Estimates for ideal, clean interfaces

| Compound | Theory | Remark | Work of separation W_sep [J/m²] |
|---|---|---|---|
| Fd-3m ScNi2(111) on Immm RbO(001) | surrogate r²SCAN+rVV10 | this method failed a lab check: work of separation | 0.51 |